AlxGa1−xSb (x = 0.875)/AlSb heterojunction, pseudomorphic on InP(001)
functional: ML-HSE06+SOC
remark: this method failed a lab check
E_c(second layer) - E_c(first layer): -0.03 eV